Estimates, from a fitted model

ML-estimated electrical resistivity [μΩ-cm]
Sn3Se 61
ZrC6 76
Nd6Zr3Si3Te11 122
PdWB2 38.2
Ta0.77Mo0.23 19.1
OGa2 35.1
O2PdSn 19.5
WV2 20.1
CeV2P2 137
FeTmSi 167
Ce7Mn3Co2Si6Ge2 184
Li5Ba3N 77
Tb2MnGa8 33.0
Yb2TbPb 63
Gd2CoMn4P2 209
Zr2Al0.4Sb0.6C 55
CuV2O4 474
Ta0.989Nb0.01W0.001C0.932 29.3
Ce2.97Tb0.03InO0.87 70
Er2Fe3Si5 213
ErInSb2 57
ScTi6Sn6 95
Pm-3m ZnSc2.97Y0.03N 79
R-3m PtRhO2 8.1